Properties predicted by machine learning for possibly hypothetical materials (not first-principles results).

When Ba2HfS5 (P2) (temperature: 300) is calculated with ML-r2SCAN+rVV10, the mean lattice thermal conductivity with one isotope of each element at 300 K by the Boltzmann equation in r2SCAN is 1.4 W/(m K).
We ran ML-HSE06 on the Fe2MgO24P6Sb2(02-21) surface (R-3) (from the bulk band edges) and found that its ionization energy is 9.5 eV.
We ran ML-r2SCAN+rVV10 on the Al6NiZr(112) surface (P4/mmm) and found that its surface energy is 1.4 J/m2.
When non-crystalline S68As17Sb15 is calculated with ML-r2SCAN+D3 (remark: a learned potential made the glass), the formation energy is -0.1 eV/atom.
We ran ML-r2SCAN+rVV10 with HSE06 band edges on the AgCl (100)/Sb2Te3 (0001) interface, fit 2 and found that its valence offset (film less substrate) is -0.8 eV.
When the (10-14) surface of Ti2Rh3Cu (P-3m1) is calculated with ML-r2SCAN, the surface energy is 2.3 J/m2.
We ran ML-HSE06 on a Zr-on-Au antisite defect (Zr_Au) in Au4Hf2Sn4Zr (I-42m) (remark: further charges may be stable) and found that its transition level above valence band (+1/0) is 0.4 eV.
We ran ML-r2SCAN on Au3Ga8Ir2Y5 (Pnma) and found that its plasma frequency is 2.6 eV.
We ran ML-r2SCAN on Al3Na2O8Ta (P2_1/c) and found that its hole mass is 6 m_e.
We ran ML-r2SCAN on Fe10LuNi2 (P-1) and found that its estimated band gap is 0.0 eV.
When CdSe/Hg0.1875Cd0.8125S on MgS0.125Se0.0625Te0.8125(001) is calculated with ML-HSE06+SOC (remark: this method failed a lab check), the electron barrier from the first layer into the second is -0.1 eV.
When Ca2GaN5Th2 (P3m1) is calculated with ML-r2SCAN, the bulk modulus is 120 GPa.
We ran ML-r2SCAN+U+rVV10 on Cl6HfMn (R-3) and found that its hole mass is 6 m_e.
When the Ge/Si0.65625Ge0.34375 interface on a (001) Si0.75Ge0.25 substrate is calculated with ML-HSE06+SOC (remark: this method failed a lab check), the hole barrier from the first layer into the second is 0.7 eV.
When Y3VO6 (R-3) is calculated with ML-HSE06, the estimated band gap is 3.1 eV.
We ran ML-r2SCAN+rVV10 on amorphous Ti40Hf27Al23Si10 oxide (remark: a learned potential made the glass) and found that its Young's modulus is 129 GPa.
When Ra2SrSc2O6 (I4/mmm) is calculated with ML-r2SCAN, the mean electron mass is 0.9 m_e.
When a Cd3Co gate electrode on amorphous ZrO2 is calculated with ML-r2SCAN (remark: a learned potential made the glass), the unrelaxed work of separation is 0.6 J/m².
When non-crystalline SiO2–GeO2–Al2O3 (70.6 mol% SiO2, 22.5 mol% GeO2, 7 mol% Al2O3) is calculated with ML-r2SCAN+rVV10 (remark: a learned potential made the glass), the Young's modulus is 64 GPa.
When the LiBr (110)/WS2 (0001) interface is calculated with ML-r2SCAN+rVV10 with HSE06 band edges, the valence offset (film less substrate) is -1.7 eV.
When amorphous Al68Ge32 oxide is calculated with ML-r2SCAN+rVV10 (remark: a learned potential made the glass), the formation energy is -2.7 eV/atom.
When CuLuSe3Zn (R3m) (T = 300 K) is calculated with ML-r2SCAN+rVV10, the isotopically pure lattice thermal conductivity is 4 W/(m K).
When non-crystalline C5Si95 (density 2.293 g/cm³) is calculated with ML-r2SCAN (remark: a learned potential made the glass), the static dielectric constant is 17.
When P42/mmc PtS(101) on I-42d CuGaS2(101) is calculated with ML-r2SCAN+rVV10 with HSE06 band edges, the valence offset (film less substrate) is 0.2 eV.
When As5La6S (C2/m) is calculated with ML-r2SCAN, from the Fermi surface, the mean plasma frequency is 2.8 eV.
We ran ML-r2SCAN on Ti2Pd2GaAl (R3c) and found that its energy of formation is -0.6 eV/atom.
We ran ML-HSE06 on HfO8TiZr2 (I-42m) and found that its estimated band gap is 4.9 eV.
When Ag (111) deposited on zinc blende-structured BN (110) is calculated with ML-r2SCAN+rVV10 with HSE06 band edges, the electron barrier is 2.1 eV.
When the ε-GaSe (0001)/HfSe3 (101) interface is calculated with ML-r2SCAN+rVV10 with HSE06 band edges, the valence offset (film less substrate) is -0.1 eV.
We ran ML-r2SCAN+rVV10 on CaLa3Se4 (Pm-3m) and found that its estimated band gap is 0.0 eV.
We ran ML-r2SCAN+rVV10 on non-crystalline Ge54Se40Sb6 (remark: a learned potential made the glass) and found that its formation energy is 0.0 eV/atom.
When AsCuSr2 (Cmcm) is calculated with ML-HSE06, the estimated band gap is 0.0 eV.